# Neural-network predictions for materials that may not exist

We ran ML-DFT-r2SCAN on Au3Ti on top of amorphous hafnium oxide (remark: a learned potential made the glass; this method failed a lab check) and found that its effective work function (EWF) is 4.0 eV.
We ran ML-r²SCAN+rVV10 with HSE06 band edges on a face-centered cubic lead(100)/hexagonal lithium phosphide (10-10) Schottky contact, coincidence cell 2 (remark: this method failed a lab check) and found that its Ec − EF at the interface is 0.2 eV.